Surrogate-model predictions

h-BN (P63/mmc), I on N's site next to interstitial Fe by surrogate HSE => binding energy of the complex (positive means attraction) for (I_N-Fe_i)••• formed from I_N•• + Fe_i• -1.54 eV
zircon-type hafnium orthosilicate, Ba on the Hf site complexed with Zn on the Si site by ML-predicted HSE => binding energy of the complex (positive means attraction) for p-type limit, EF = Ev 0.08 eV
rock-salt magnesia, Cl on the O site complexed with Ge on the Mg site by ML-estimated HSE => binding energy of the complex (positive means attraction) for EF = Ev + Eg/2 -0.72 eV
rutile germania (P42/mnm), Te on the O site complexed with interstitial vanadium by ML-HSE => binding energy of the complex (positive means attraction) for (Te_O-vanadium_i)••• formed from Te_O× + vanadium_i••• 0.49 eV